Estimates for ideal, clean interfaces

| crystal | method | remark | W_sep [J m-2] |
|---|---|---|---|
| Pm-3m RuAl(100) on Pnma CoB(110) | estimated r²SCAN+rVV10 | - | 5.66 |
| Os (101̄0)/TiN (100) interface | estimated r²SCAN+rVV10 | - | 3.13 |
| TiSe (101̄0)/Na (110) interface | estimated r²SCAN+rVV10 | - | 0.76 |
| Mo₅Si₃ (100)/BaNiO₃ (112̄0) interface | estimated r²SCAN+rVV10 | this method failed a lab check: work of separation | 4 |
| Mo (110)/MgCu₂ (111) interface | estimated r²SCAN+rVV10 | - | 3.77 |
| PtGe (001)/InTe (111) interface | estimated r²SCAN+rVV10 | - | 1.17 |
| YB₄ (100)/RuAl₂ (001) interface | estimated r²SCAN+rVV10 | this method failed a lab check: work of separation | 2.37 |
| TiTc (100)/MgSe₂ (100) interface | estimated r²SCAN+rVV10 | this method failed a lab check: work of separation | 2.94 |
| Ba₂In₂O₅ (100)/LiRhO₂ (101̄4) interface | estimated r²SCAN+rVV10 | - | 1.86 |
| NdGa₂ (101̄2)/PtGeSe (100) interface | estimated r²SCAN+rVV10 | this method failed a lab check: work of separation | 2.17 |
| VFeSb (100)/ZnGeAs₂ (100) interface | estimated r²SCAN+rVV10 | - | 2.53 |
| R3m MoS2(0001) on Pmc21 AlInN2(110) [wurtzite (10-10)] | estimated r²SCAN+rVV10 | - | 0.65 |
| Ho (0001)/TiSi₂ (111) [Fddd] interface | estimated r²SCAN+rVV10 | - | 3.07 |
| ZrB₁₂ (111)/LuMg (111) interface | estimated r²SCAN+rVV10 | - | 5.07 |
| WN (101̄0)/Sc₂S₃ (001) interface | estimated r²SCAN+rVV10 | this method failed a lab check: work of separation | 0.64 |
| AuSn₄ (110)/KBr (100) interface | estimated r²SCAN+rVV10 | this method failed a lab check: work of separation | 0.25 |
| TiSe₂ (0001)/RbYS₂ (0001) interface | estimated r²SCAN+rVV10 | this method failed a lab check: work of separation | 0.28 |
| Ca₃WO₆ (101̄)/BeTe (110) interface | estimated r²SCAN+rVV10 | - | 1.59 |
| Pt(001) on MgO(001) (rock salt structure) | estimated r²SCAN+rVV10 | this method failed a lab check: a work of adhesion's change between two substrates | 1.12 |
| PtIn₂ (111)/Cu₂WS₄ (001) interface | estimated r²SCAN+rVV10 | this method failed a lab check: work of separation | 0.44 |
| Ti₄O₅ (100)/Mo₃B₂ (110) interface | estimated r²SCAN+rVV10 | - | 4.04 |
| ScPt₃ (111)/SrHg (100) interface | estimated r²SCAN+rVV10 | - | 2.53 |
| P6322 Ni3N(0001) on P-3m1 PdTe2(0001) | estimated r²SCAN+rVV10 | - | 2.37 |
| Sc₂O₂S (0001)/Ba₂BiSbO₆ (0001) interface | estimated r²SCAN+rVV10 | - | 0.61 |